Properties predicted by machine learning for possibly hypothetical materials.

monoclinic Bi₄P₃Te (Pm) by ML-r2SCAN+rVV10 -> plasma frequency 4.46 eV